Surrogate-model predictions

At the ML-predicted HSE06 level, a nearest-neighbor pair of a Ni_i interstitial and Ca substituting for Hf in monoclinic HfO2 (remark: shallow levels aren't counted) shows a transition level for -1/-2 relative to the VBM of 3.84 eV.